Estimated by a model fitted to DFT

Within ML-HSE06, the Sb-Be pair (Sb<sub>C</sub>–Be<sub>Si</sub>) in 3C-carborundum (space group F-43m) (remark: shallow levels aren't counted) is found to have a transition level below conduction band (+2/+1) of 2.23 eV.